- Sc$_2$FeCo$_2$Si$_2$Ni$_4$ (Amm2), scandium vacancy hopping, path: the easiest: ML-r²SCAN on a learned potential's paths migration energy 1.59 eV
- MgBi$_2$SiO$_6$ (P2$_1$/c): ML-r²SCAN+rVV10 estimated band-gap energy 3.07 eV
- amorphous Al-Si-Sc-O-N (cation ratio Al:Si:Sc = 58:35:7, N/(N+O) = 0.15): an ML model of a learned potential mass per unit volume 2.82 g/cm^3
- amorphous Co74P21Al5: ML-DFT (r2SCAN) (remark: a learned potential made the glass; the modulus is about 15% above a fully relaxed glass's) Young's modulus 168 GPa
- In0.75Al0.25As0.375Sb0.625/AlSb on InAs0.375Sb0.625(001): ML-HSE06 with spin–orbit coupling (remark: this method failed a lab check) CBM of AlSb relative to In$_{0.75}$Al$_{0.25}$As$_{0.375}$Sb$_{0.625}$ 0.79 eV
- cubic Ge (111) covered by orthorhombic perovskite KNbO$_3$ (010): ML-r²SCAN+rVV10 with HSE06 band edges VBM of KNbO$_3$ relative to Ge -3.48 eV
- BeGa$_2$SnP$_4$ (beryllium gallium tin phosphide) (I$\bar{4}$2m): ML-HSE06+D3 estimated band-gap energy 1.83 eV
- Ir (001) on top of GaN (11$\bar{2}$0): ML-r²SCAN+rVV10 with HSE06 band edges Schottky barrier Φ$_n$ 1.52 eV
- Na2UPuSe4 (P2/m): ML-hybrid DFT (HSE06) estimated band-gap energy 0.51 eV
- hexagonal MoSe$_2$ (0001) covered by cubic KBr (100), fit 2: ML-r²SCAN+rVV10 with HSE06 band edges VBM of KBr relative to MoSe$_2$ -1.39 eV
- Sr$_3$NPt (Pm$\bar{3}$m), (2 1 1) face: ML-DFT (r2SCAN) electron work function 2.38 eV
- HfIn$_2$GeTe$_6$ (P3): ML-DFT (r2SCAN) ε$_∞$ 12.7
- AuIn2 on AlGaSb2(001): ML-DFT (r2SCAN) interfacial energy 0.54 J/m2
- C17H14N4OS (P-1): ML-DFT (r2SCAN) ion-clamped dielectric constant (r²SCAN) 3.18
- GaNaGeO$_4$ (R3), hydrogen interstitial (H$_{\mathrm{i}}$): an ML model of the study of a defect (r²SCAN, against HSE06's band edges, with one trapped carrier's self-interaction removed) (remark: further charges may be stable) defect formation energy at mid-gap under the most favorable growth conditions 0.12 eV
- Y$_3$Ag$_3$Sb$_4$ (yttrium silver antimonide) (I$\bar{4}$3d), temperature: 300: ML-r²SCAN+rVV10 r2SCAN-BTE orientationally averaged lattice thermal conductivity at room temperature in the isotopically pure limit 1.30 W/m·K
- amorphous Ge–As–Te (53 at.% Ge, 21 at.% As and 26 at.% Te): ML-r²SCAN+rVV10 (remark: a learned potential made the glass) energy of formation 0.11 eV per atom
- NiGaRhO$_4$ (nickel gallium rhodium oxide) (P4$_1$22): ML-r²SCAN+U, with HSE06's ε∞ static relative permittivity 9.2
- Co-Ga compound Co$_{25}$Ga$_9$ (P$\bar{3}$), (01$\bar{1}$1) face: ML-r²SCAN+rVV10 surface formation energy 2.34 J/m2
- CsNa2P (Pmmn): an ML model of an optimally tuned hybrid with spin-orbit coupling estimated band-gap energy 1.33 eV
- amorphous Ge–Se–S (6 at.% Ge, 17 at.% Se and 77 at.% S): ML-r²SCAN with HSE06's shift (remark: a learned potential made the glass; this method failed a lab check) estimated Tauc optical gap 2.21 eV
- AsO2 (C2/m), (310) surface, from the bulk band edges: ML-r²SCAN+rVV10 ionization energy 7.39 eV
- HfOs on InGaAs2(001): ML-r²SCAN with HSE06 band edges (remark: this method failed a lab check) Schottky barrier Φ$_n$ -0.15 eV
- ScMnInBiF10 (P3m1): ML-r²SCAN+U electron band mass 1.92 m_e